Machine-learning estimates, not calculations

{"compound": "zircon-type hafnium silicate", "system": "substitutional Sr impurity at the Hf site paired with the O vacancy (SrHf–VO)", "method": "ML-predicted HSE06", "remark": "shallow levels aren't counted", "transition level below conduction band (+2/0) [eV]": 6.71}
{"compound": "ferroelectric orthorhombic hafnium oxide", "system": "substitutional Sr impurity at the Hf site paired with vanadium at an interstitial site", "method": "ML-estimated HSE06", "remark": "shallow levels aren't counted", "transition level below conduction band (-1/-2) [eV]": 1.53}
{"compound": "monoclinic zirconia", "system": "substitutional Ba impurity at the Zr site paired with a substitutional Be impurity at the Zr site (BaZr–BeZr)", "method": "ML-estimated HSE06", "remark": "shallow levels aren't counted", "transition level below conduction band (-2/-4) [eV]": 2.64}
{"compound": "sapphire (alumina)", "system": "substitutional P impurity at the Al site paired with a substitutional Ti impurity at the Al site (PAl–TiAl)", "method": "ML-HSE06", "remark": "shallow levels aren't counted", "transition level below conduction band (+3/+2) [eV]": 4.86}
{"compound": "monoclinic gallium oxide", "system": "substitutional Ca impurity at the Ga site paired with Na at an interstitial site (Ca_Ga–Na_i)", "method": "ML-predicted HSE06", "remark": "shallow levels aren't counted", "transition level below conduction band (+1/0) [eV]": 3.68}
{"compound": "zinc-blende SiGe", "space_group": "F-43m, #216", "system": "substitutional Sn impurity at the Si site paired with H at an interstitial site (Sn_Si–H_i), ordered alloy structure", "method": "estimated HSE06", "remark": "shallow levels aren't counted", "transition level below conduction band (+1/-1) [eV]": 0.62}
{"compound": "diamond cubic silicon", "space_group": "Fd-3m, #227", "system": "Mn at an interstitial site paired with a Si self-interstitial (Mn_i–Si_i)", "method": "ML-HSE06", "remark": "shallow levels aren't counted", "transition level below conduction band (0/-1) [eV]": 0.01}
{"compound": "4H-silicon carbide", "system": "substitutional In impurity at the Si site paired with H at an interstitial site (In_Si–H_i)", "method": "ML-predicted HSE06", "remark": "shallow levels aren't counted", "transition level below conduction band (0/-2) [eV]": 0.59}